bismuth telluride (Bi2Te3) (space group C2/m, #12), antimony on the tellurium site (Sb_Te), at the chemical potential limit most favorable to the defect | ML-r²SCAN+rVV10 with HSE06 band edges (remark: further charges may be stable) | formation energy with Fermi level in mid gap 0.67 eV
MgCdGe2P4 (space group I-4, #82), phosphorus vacancy (V_P), at the chemical potential limit most favorable to the defect | ML-r²SCAN with HSE06 band edges (remark: further charges may be stable) | formation energy with Fermi level in mid gap 1.95 eV
Bi3ScO6 (space group R-3, #148), hafnium on the scandium site (Hf_Sc), at the chemical potential limit most favorable to the defect | ML-r²SCAN with HSE06 band edges (remark: further charges may be stable) | formation energy with Fermi level in mid gap -0.24 eV
CuCdAlTe3 (space group Cm, #8), selenium on the tellurium site (Se_Te), at the chemical potential limit most favorable to the defect | ML-r²SCAN+rVV10 with HSE06 band edges (remark: further charges may be stable) | formation energy with Fermi level in mid gap 0.16 eV
CsTbZnS3 (space group Cmcm, #63), interstitial hydrogen atom (H_i), at the chemical potential limit most favorable to the defect | ML-r²SCAN+rVV10 with HSE06 band edges (remark: further charges may be stable) | formation energy with Fermi level in mid gap 1.68 eV
La2NiPtO6 (space group P21/c, #14), lanthanum-on-platinum antisite defect (La_Pt), at the chemical potential limit most favorable to the defect | ML-r²SCAN with HSE06 band edges (remark: further charges may be stable) | formation energy with Fermi level in mid gap 2.14 eV
BaCaMnS3 (space group Pnma), P on S's site, in the growth that favours it most | ML-r²SCAN+rVV10 with HSE06 band edges (remark: further charges may be stable) | formation energy with Fermi level in mid gap 1.19 eV
barium titanate (BaTiO3) (space group R3m, #160), lanthanum on the barium site (La_Ba), at the chemical potential limit most favorable to the defect | ML-r²SCAN with HSE06 band edges (remark: further charges may be stable) | formation energy with Fermi level in mid gap -1.61 eV
GeMg2InS4 (space group I-42m, #121), cerium on the indium site (Ce_In), at the chemical potential limit most favorable to the defect | ML-r²SCAN with HSE06 band edges (remark: further charges may be stable) | formation energy with Fermi level in mid gap 1.35 eV
SrLa2Al2O7 (space group I4/mmm, #139), chlorine on the oxygen site (Cl_O), at the chemical potential limit most favorable to the defect | ML-r²SCAN with HSE06 band edges (remark: further charges may be stable) | formation energy with Fermi level in mid gap 1.11 eV
CuSi2P3 (space group Cc), Cr on Cu's site, in the growth that favours it most | ML-r²SCAN with HSE06 band edges (remark: further charges may be stable) | formation energy with Fermi level in mid gap 1.38 eV
strontium tantalum oxynitride (SrTaO2N) (space group Pmc21, #26), interstitial lithium atom (Li_i) | an ML model of the study of a defect (r²SCAN, against HSE06's band edges) (remark: further charges may be stable) | defect's formation energy in mid-gap, under the growth that favours it 0.70 eV
Ca3PbSe4 (space group P2/c, #13), fluorine on the selenium site (F_Se) | an ML model of the study of a defect (r²SCAN, against HSE06's band edges, with one trapped carrier's self-interaction removed) (remark: further charges may be stable) | defect's formation energy in mid-gap, under the growth that favours it 1.24 eV
RbGe3As3 (space group Pnma, #62), sulfur on the arsenic site (S_As), at the chemical potential limit most favorable to the defect | ML-r²SCAN+rVV10 with HSE06 band edges (remark: further charges may be stable) | formation energy with Fermi level in mid gap 1.19 eV
CsRbAgNbS4 (space group C2/c), Cs on Rb's site, in the growth that favours it most | ML-r²SCAN with HSE06 band edges (remark: further charges may be stable) | formation energy with Fermi level in mid gap 0.11 eV
zirconium triselenide (ZrSe3) (space group P21/m, #11), arsenic on the selenium site (As_Se), at the chemical potential limit most favorable to the defect | ML-r²SCAN+rVV10 with HSE06 band edges (remark: further charges may be stable) | formation energy with Fermi level in mid gap 1.19 eV
CdSbS2Cl (space group Pnma, #62), calcium on the cadmium site (Ca_Cd), at the chemical potential limit most favorable to the defect | ML-r²SCAN with HSE06 band edges (remark: further charges may be stable) | formation energy with Fermi level in mid gap 0.45 eV
BaNdGaO4 (space group P212121, #19), gadolinium on the neodymium site (Gd_Nd), at the chemical potential limit most favorable to the defect | ML-r²SCAN with HSE06 band edges (remark: further charges may be stable) | formation energy with Fermi level in mid gap -0.04 eV
Hf2Pd2AlSb (space group I-42d, #122), carbon on the antimony site (C_Sb), at the chemical potential limit most favorable to the defect | ML-r²SCAN with HSE06 band edges (remark: further charges may be stable) | formation energy with Fermi level in mid gap 5.85 eV
Ag2CuAsS4 (space group I-4, #82), sulfur vacancy (V_S), at the chemical potential limit most favorable to the defect | ML-r²SCAN with HSE06 band edges (remark: further charges may be stable) | formation energy with Fermi level in mid gap 0.72 eV
AsTeS2 (space group P1, #1), interstitial gallium atom (Ga_i), at the chemical potential limit most favorable to the defect | ML-r²SCAN with HSE06 band edges (remark: further charges may be stable) | formation energy with Fermi level in mid gap 2.10 eV
K8Ta2O9 (space group P-1, #2), potassium interstitial (K_i), at the chemical potential limit most favorable to the defect | ML-r²SCAN with HSE06 band edges (remark: further charges may be stable) | formation energy with Fermi level in mid gap -0.56 eV
Pr5O2NSe4 (space group C2/m), F on Se's site, in the growth that favours it most | ML-r²SCAN with HSE06 band edges (remark: further charges may be stable) | formation energy with Fermi level in mid gap -0.24 eV
Cr6Cd4Bi13MoO36 (space group I212121), In on Cd's site, in the growth that favours it most | ML-r²SCAN with HSE06 band edges (remark: further charges may be stable) | formation energy with Fermi level in mid gap -0.11 eV